compound, symmetry, case, method, result
Ba4GaO, Cmcm, -, ML-DFT-r2SCAN, K/G 1.9
AlVSnAu, P4/mmm, -, ML-DFT-r2SCAN, largest principal value of ω_p 3.8 eV
In2BiTe, R-3m, -, ML-r²SCAN+rVV10, density 7.9 g/cm^3
Ge2OSe, Pm, absolute temperature 300 K, ML-r²SCAN+rVV10, 100 × τ_4ph⁻¹/τ_total⁻¹ for heat-carrying modes 11